Surrogate-model predictions

When P21/c ZnAs2(100) on Fm-3m TbN(100) is calculated with ML-predicted r²SCAN+rVV10, the work of interfacial separation is 0.8 J m⁻². When the Fm-3m Pt(110)/Pm-3m Ca3PN(110) interface is calculated with ML-predicted r²SCAN+rVV10 (remark: this method failed a lab check: work of separation), the work of interfacial separation is 3.13 J m⁻². We ran ML-predicted r²SCAN+rVV10 on R-3m HgIn(11-20) on C2/m AlNbO4(001) (remark: this method failed a lab check: work of separation) and found that its work of interfacial separation is 0.4 J m⁻². We ran ML-predicted r²SCAN+rVV10 on the Cmcm ScSi(111)/P63/mmc PtSb(10-10) interface and found that its work of interfacial separation is 1.66 J m⁻².